Estimates, from a fitted model

For each compound: ML-estimated band-gap energy [electron volts]; ML-estimated bulk modulus [GPa]; ML-estimated volume per atom [Å³ per atom]
cadmium zinc gallium selenide (Cd<sub>0.94</sub>Zn<sub>0.06</sub>Ga<sub>2</sub>Se<sub>4</sub>) 2.4 42.4 25
Mn0.75Cr0.25C5SO7 (Pna21) 3.5 26.7 16.1
cadmium silver telluride (Cd<sub>0.99</sub>Ag<sub>0.01</sub>Te) (F-43m) 1.5 40.9 33
potassium neodymium zinc telluride (KNdZnTe<sub>3</sub>) 1.7 22.3 34
magnesium calcium sulfide (Mg<sub>0.9</sub>Ca<sub>0.1</sub>S) (Fm-3m) 4.9 73 18.3
SnS<sub>1.6</sub>Se<sub>0.4</sub> 1.9 31.7 23
GaY$_{4}$PS$_{9}$ 2.4 68 21
cesium sodium gallium iodide (Cs<sub>2</sub>NaGaI<sub>6</sub>) 2.2 11.8 43
Nd<sub>3.25</sub>Pr<sub>0.75</sub>Ge<sub>3</sub>S<sub>12</sub> 2.5 55 23
rubidium niobium oxide (RbNb<sub>3</sub>O<sub>8</sub>) 3.6 80 15.2
silver cadmium tin sulfide (Ag<sub>2</sub>CdSnS<sub>4</sub>) 1.8 51 24
Zn<sub>0.29</sub>Cd<sub>1.16</sub>In<sub>1.1</sub>Ir<sub>0.45</sub>O<sub>4</sub> 2.0 165 12.7
Cs<sub>2</sub>PbBr<sub>1.11</sub>Cl<sub>4.89</sub> 2.8 10.8 33
Sr0.9Ba0.1In2O4 3.7 147 13.3
strontium oxide (Sr<sub>3</sub>O<sub>5</sub>) 4.3 88 14.8
BaCu<sub>0.9</sub>Ag<sub>0.1</sub>TeF 2.3 49.5 23
La2Sn2S7 1.5 66 23
CaHfS<sub>2</sub>Sr<sub>2</sub>Te<sub>3</sub> 1.4 43.5 29
praseodymium scandium selenide (PrScSe<sub>3</sub>) (Pnma) 1.3 69 25
Mg<sub>2</sub>Ge<sub>0.5</sub>Si<sub>0.5</sub> 0.75 54 22
SmAs4HO12 4.7 73 12.7
BaTm<sub>2</sub>S<sub>3.68</sub>O<sub>0.32</sub> 2.9 70 24
Ge<sub>0.48</sub>Sn<sub>0.52</sub>O<sub>2</sub> 4.0 223 10.7
CsSbTe<sub>3</sub> 0.8 15.7 40
Li1.5Na0.5In2GeS6 (Cc) 3.3 30.0 23
EuAgBSe3 2.0 39.1 23
copper gallium indium telluride (CuGa<sub>0.4</sub>In<sub>0.6</sub>Te<sub>2</sub>) 1.1 45.7 28
Ba<sub>1.94</sub>Ca<sub>0.06</sub>GdInSe<sub>5</sub> 2.2 43.0 30
cesium niobium copper oxide (CsNbCuO<sub>4</sub>) (Imma) 2.3 56 16.4
beryllium zinc oxide (Be<sub>0.2</sub>Zn<sub>0.8</sub>O) 3.9 153 10.8
potassium titanium selenide (K<sub>4</sub>Ti<sub>3</sub>Se<sub>14</sub>) 1.5 20.0 28
Mo<sub>3</sub>Se<sub>8</sub>V 0.9 52 19.8